{"compound": "La₃Au₂", "space_group": "R-3", "system": "migration of the lanthanum vacancy, path: the easiest", "method": "ML-r²SCAN on a learned potential's paths", "migration energy [eV]": 0.54}
{"compound": "Li₄PbCu₃F₁₂", "space_group": "Im-3", "system": "fluorine diffusing interstitially, ion charge: -1, path: the easiest", "method": "ML-HSE06 on a learned potential's paths", "migration energy [eV]": 0.16}
{"compound": "Zn2AlSbTe2", "space_group": "Cc", "system": "Sb migration by the interstitial mechanism, charge: 3, path: the easiest", "method": "ML-HSE06 on a learned potential's paths", "migration energy [eV]": 0.51}
{"compound": "ordered GaSb₀.₁₂₅As₀.₈₇₅", "space_group": "F-43m", "system": "gallium diffusing interstitially, ion charge: 3, path: the easiest", "method": "ML-r²SCAN on a learned potential's paths", "migration energy [eV]": 0.76}
{"compound": "Ba₄Ge₃O₁₀", "space_group": "Cmce", "system": "migration of the oxygen vacancy, ion charge: -2, path: the easiest", "method": "ML-r²SCAN+U on a learned potential's paths", "migration energy [eV]": 0.51}
{"compound": "CdSiP₂ chalcopyrite", "system": "cadmium diffusing interstitially, ion charge: 2, path: the easiest", "method": "ML-HSE06 on a learned potential's paths", "migration energy [eV]": 0.18}
{"compound": "ZrCoGeB3", "space_group": "Fmm2", "system": "Ge migration by the vacancy mechanism, path: the easiest", "method": "ML-r²SCAN on a learned potential's paths", "migration energy [eV]": 1.18}
{"compound": "SrGeSe2", "space_group": "C2/c", "system": "Se migration by the interstitial mechanism, path: the easiest", "method": "ML-r²SCAN+rVV10 on a learned potential's paths", "migration energy [eV]": 0.44}
{"compound": "Ag₂CdSiTe₄", "space_group": "I-42m", "system": "silver diffusing interstitially, ion charge: 1, path: the easiest", "method": "ML-r²SCAN+rVV10 on a learned potential's paths", "migration energy [eV]": 0.19}
{"compound": "InCuRu", "space_group": "Pnma", "system": "indium diffusing interstitially, ion charge: 1, path: the easiest", "method": "ML-r²SCAN on a learned potential's paths", "migration energy [eV]": 0.45}
{"compound": "ScAcN2", "space_group": "Pmc21", "system": "N migration by the vacancy mechanism, charge: -3, path: the easiest", "method": "ML-HSE06 on a learned potential's paths", "migration energy [eV]": 1.39}
{"compound": "UGe", "space_group": "P-1", "system": "migration of the germanium vacancy, path: the easiest", "method": "ML-r²SCAN on a learned potential's paths", "migration energy [eV]": 0.64}
{"compound": "ordered Ga₀.₂₅In₀.₇₅", "space_group": "I4/mmm", "system": "migration of the indium vacancy, path: the easiest", "method": "ML-r²SCAN on a learned potential's paths", "migration energy [eV]": 0.20}
{"compound": "CaZrO₃", "space_group": "Pnma", "system": "migration of the oxygen vacancy, ion charge: -2, path: the easiest", "method": "ML-r²SCAN on a learned potential's paths", "migration energy [eV]": 0.63}
{"compound": "Ge₁₀Bi₂Te₂Se₁₀S", "space_group": "R-3m", "system": "migration of the bismuth vacancy, ion charge: 3, path: the easiest", "method": "ML-r²SCAN+rVV10 on a learned potential's paths", "migration energy [eV]": 1.45}
{"compound": "Mg5Rh(CN2)6", "space_group": "C2/m", "system": "N migration by the vacancy mechanism, charge: -3, path: the easiest", "method": "ML-r²SCAN on a learned potential's paths", "migration energy [eV]": 1.45}
{"compound": "double perovskite Ba₂ZnUO₆", "system": "zinc diffusing interstitially, ion charge: 2, path: the easiest", "method": "ML-HSE06 on a learned potential's paths", "migration energy [eV]": 0.43}
{"compound": "Na₅GeP₃", "space_group": "P2₁/c", "system": "migration of the sodium vacancy, ion charge: 3, path: the easiest", "method": "ML-HSE06 on a learned potential's paths", "migration energy [eV]": 0.34}
{"compound": "Nb₁₂FeBC₉", "space_group": "Immm", "system": "boron diffusing interstitially, path: the easiest", "method": "ML-r²SCAN on a learned potential's paths", "migration energy [eV]": 1.30}
{"compound": "Ca₂O₂", "space_group": "P6₃/mmc", "system": "calcium diffusing interstitially, ion charge: 1, path: the easiest", "method": "ML-HSE06 on a learned potential's paths", "migration energy [eV]": 0.60}
{"compound": "chalcopyrite ZnSiSb₂", "system": "migration of the zinc vacancy, ion charge: 2, path: the easiest", "method": "ML-HSE06 on a learned potential's paths", "migration energy [eV]": 1.36}
{"compound": "Rb₂Bi₂Te₂WO₉F₂", "space_group": "P-1", "system": "migration of the fluorine vacancy, ion charge: -1, path: the easiest", "method": "ML-HSE06 on a learned potential's paths", "migration energy [eV]": 0.73}
{"compound": "ZnAl₂O₄", "space_group": "Imma", "system": "zinc diffusing interstitially, ion charge: 2, path: the easiest", "method": "ML-HSE06 on a learned potential's paths", "migration energy [eV]": 0.15}
{"compound": "NaNbO3", "space_group": "I4/m", "system": "Na migration by the vacancy mechanism, charge: 3, path: the easiest", "method": "ML-HSE06 on a learned potential's paths", "migration energy [eV]": 0.73}